Q: What does ML-r2SCAN meta-GGA give for C5H8NO4Tl [P1]?
A: The r2SCAN E_g w/o SOC is 4.20 eV.